Task: estimate the ML-r²SCAN result for a stack with a mixed oxide of barium (50%) and terbium (50%) between amorphous SiO2 and amorphous HfO2 (remark: a learned potential made the glass; this method failed a lab check; the HfO2 is largely crystalline).
Answer: ΔV_th -0.958 V

Task: estimate the ML-r²SCAN+rVV10 with HSE06 band edges result for a FeF2(101)/InSbS3(001) junction.
Answer: valence band step from InSbS3 to FeF2 0.61 eV

Task: estimate the ML-HSE result for a missing sulfur atom in Sc4OS5 [C2/m] (remark: further charges may be stable).
Answer: trap level E_t − E_v (+1/0) 1.29 eV

Q: What does ML-r²SCAN and r²SCAN+rVV10 give for ZrSiTe4 [Cmc21]?
A: The high-frequency dielectric constant ε_∞ is 12.8.